Estimates for ideal, clean interfaces

[ML-estimated r²SCAN+rVV10] RbTmO₂(101̄1) grown on MgGeAs₂(110): work per unit area to separate the interface into two free surfaces = 0.75 J/m^2
[ML-estimated r²SCAN+rVV10] ZrNi₃(0001) grown on rhombohedral LaAlO₃(101̄1) (remark: this method failed a lab check: work of separation): work per unit area to separate the interface into two free surfaces = 1.72 J/m^2
[ML-estimated r²SCAN+rVV10] Ni₃C(101̄4) grown on Ti₅Se₄(110): work per unit area to separate the interface into two free surfaces = 2.28 J/m^2
[ML-estimated r²SCAN+rVV10] Pt(100) grown on Ti₃Al(101̄0): work per unit area to separate the interface into two free surfaces = 6.36 J/m^2
[ML-estimated r²SCAN+rVV10] P63/mmc Zn(0001) on Im-3m W(110): work per unit area to separate the interface into two free surfaces = 3.1 J/m^2
[ML-estimated r²SCAN+rVV10] Nb₃Se₄(101̄0) grown on Sn(101): work per unit area to separate the interface into two free surfaces = 1.23 J/m^2
[ML-estimated r²SCAN+rVV10] Be(0001) bonded to B-terminated ReB₂(0001) (remark: this method has passed no lab check, and failed one on pairs that react): reversible work per unit area to separate the interface into two free surfaces = 2.09 J/m^2
[ML-estimated r²SCAN+rVV10] hexagonal NbN(101̄2) grown on TiAlN₂(001) [rock salt (100)]: work per unit area to separate the interface into two free surfaces = 3.68 J/m^2
[ML-estimated r²SCAN+rVV10] C2/m TiO(201) on Fm-3m PtIn2(111): work per unit area to separate the interface into two free surfaces = 1.9 J/m^2
[ML-estimated r²SCAN+rVV10] Sr(0001) grown on ZrSi₂(021): work per unit area to separate the interface into two free surfaces = 1.95 J/m^2
[ML-estimated r²SCAN+rVV10] P-3m1 SnS2(0001) on F-43m GaN(111)B: work per unit area to separate the interface into two free surfaces = 0.55 J/m^2
[ML-estimated r²SCAN+rVV10] Hf₃Si₂(110) grown on Mg(101̄1): work per unit area to separate the interface into two free surfaces = 2.61 J/m^2
[ML-estimated r²SCAN+rVV10] SrPd₂(111) grown on WSe₂(0001) (remark: this method failed a lab check: work of separation): work per unit area to separate the interface into two free surfaces = 0.99 J/m^2
[ML-estimated r²SCAN+rVV10] PdCoO₂(011̄2) grown on PdAs₂(110): work per unit area to separate the interface into two free surfaces = 1.5 J/m^2
[ML-estimated r²SCAN+rVV10] Sn(100) grown on TaS₂(0001): work per unit area to separate the interface into two free surfaces = 1.01 J/m^2
[ML-estimated r²SCAN+rVV10] Pm-3m Ti3AlN(100) on P-3m1 PtTe2(0001): work per unit area to separate the interface into two free surfaces = 1.41 J/m^2